| formula | symmetry | method | bulk modulus [GPa] |
|---|---|---|---|
| hexagonal Ti₂AlO | P6₃/mmc | ML-DFT-r2SCAN | 162 |
| V3Rh2Ir | P-6 | ML-DFT-r2SCAN | 254 |
| SnAl | Pm-3m | ML-DFT-r2SCAN | 65 |
| monoclinic C₁₆H₁₂N₂S₅Zn | P2₁ | ML-r²SCAN+rVV10 | 12 |
| monoclinic La₃Se₄ | C2/m | ML-r²SCAN+rVV10 | 50 |
| Ca3Y2Si3Se8O4 | Ia-3d | ML-DFT-r2SCAN | 62 |
| tetragonal B₂O₃ (diboron trioxide) | P4̄ | ML-DFT-r2SCAN | 124 |
| Sr8Ti7VN16 | P4mm | ML-DFT-r2SCAN | 120 |
| orthorhombic La₄ZrTaN₆ | Immm | ML-DFT-r2SCAN | 163 |
| trigonal YNbF₆ | P3 | ML-DFT-r2SCAN | 18 |
| monoclinic HfSe₃ (hafnium triselenide) | P2₁/m | ML-r²SCAN+rVV10 | 32 |
| rhombohedral ZnP₂N₄ | R3̄ | ML-DFT-r2SCAN | 214 |
| trigonal Hf₄Sc₇AlAg₅Rh | P31m | ML-DFT-r2SCAN | 95 |
| BaPoF6 | R-3m | ML-DFT-r2SCAN | 55 |
| orthorhombic Ag₃TiF₈ | C222 | ML-DFT-r2SCAN | 20 |
| orthorhombic Y₄Mg₂Sc₂GeIr₆ | Cmce | ML-DFT-r2SCAN | 121 |
| orthorhombic Ca₅Ga₂Si₂N₈ | Pbcn | ML-DFT-r2SCAN | 127 |
| Ba2TeGa2As4 | C2/m | ML-r²SCAN+rVV10 | 43 |
| BiIn2O2(SbO4) | Pnma | ML-r²SCAN+U | 90 |
| tetragonal YMnIrC₂ | I4̄m2 | ML-DFT-r2SCAN | 154 |
| LiY5S8 | F-43m | ML-DFT-r2SCAN | 62 |
| Ti4InZn5 | R-3 | ML-DFT-r2SCAN | 107 |
| monoclinic GdSbO₄ | P2/c | ML-DFT-r2SCAN | 156 |
| Cr7Ir2Ru6Au3 | C2/m | ML-DFT-r2SCAN | 187 |